# Approximate values from a learned model for possibly hypothetical materials (not first-principles results)

Within ML-r²SCAN+rVV10 with HSE06 band edges, a Cr(110) coating on β-gallia-type Ga2O3(100) is found to have a φ_Bn of 0.16 eV.